Machine-learning estimates, not calculations

P4/mbm V3B2(100) on Im-3m V(100)
functional: surrogate r2SCAN+rVV10
interfacial work of separation: 5.8 J m-2

RbYS2(0001) (R-3m) covered by PbBr2(001) (Pnma)
functional: surrogate r2SCAN+rVV10
interfacial work of separation: 0.2 J m-2

MgSe2(100) (Pa-3) covered by ZnS(110) (F-43m)
functional: surrogate r2SCAN+rVV10
interfacial work of separation: 0.4 J m-2

Pm-3m TmAu(100) on Pnma SrRuO3(010)
functional: surrogate r2SCAN+rVV10
interfacial work of separation: 4.9 J m-2

BiFeO3(11-20) (R3c) covered by V3Sb(110) (Pm-3n)
functional: surrogate r2SCAN+rVV10
remark: this method failed a lab check: work of separation
interfacial work of separation: 4.5 J m-2

CoF2(110) (P42/mnm) covered by MgWO4(110) (P2/c)
functional: surrogate r2SCAN+rVV10
interfacial work of separation: 1 J m-2

Pm-3m TlBr(110) on Pnma SrZrO3(010)
functional: surrogate r2SCAN+rVV10
interfacial work of separation: 0.8 J m-2

Pb(111) (Fm-3m) covered by TiO(20-1) (C2/m)
functional: surrogate r2SCAN+rVV10
interfacial work of separation: 1.3 J m-2